The numbers that follow are not calculations or measurements: all are machine-learned estimates of what the specified method would give. Some random noise has been added.

This section concerns a pair of adjacent defects in SiGe, ordered as zinc blende (the real alloy is random) comprising As at a site normally held by Ge and the F_i defect, whose pairing energy (isolated neutral defects minus neutral pair, positive if bound) in ML-estimated HSE06 is 1.7 eV.
Checked the ML-estimated r2SCAN film-substrate work of separation (including relaxation, with the impurity remaining on the surface where it is more stable) for a layer of Pd(111) on a substrate of ZnO(11-20) (wurtzite structure) with Cl at 13.8 atoms per nm² sandwiched between them (remark: not checked against measurements) and got 0.3 J/m².
Density functional theory with ML-estimated r2SCAN puts the interface segregation energy (referenced to the dopant inside the semiconductor, negative if the best interface site attracts it) for substitutional B on the Si site at the Nb3Ir (relaxed from COD 4124664)/Si(111) interface (remark: an idealized interface) at -0.83 eV.
Evaluating the capture energy (drop in energy on adding one neutral interstitial to the neutral cluster) for an extra Au atom between lattice sites held at a vacant site bordered by one Bi in substitutional positions in germanium with ML-estimated HSE06 gives 3.84 eV.
The ML-estimated HSE06 neutral binding energy (referenced to the two isolated neutral defects, positive if pairing is favoured) for a complex of substitutional Cu on the Si site and S on a host lattice site at nearest-neighbour separation in Si (Fd-3m) is 2.3 eV.
Entry for the Cu interstitial and an extra Na atom between lattice sites in adjacent positions in the germanium lattice (remark: all defects neutral): ML-estimated HSE06 binding energy = 1.3 eV.
Going by ML-estimated HSE06, the binding energy (drop in energy from two distant neutral defects to one neutral pair) for the 1NN complex of the Si_Al substitutional defect with the Mo-on-Al substitution in rhombohedral LaAlO3 should be 0.2 eV.
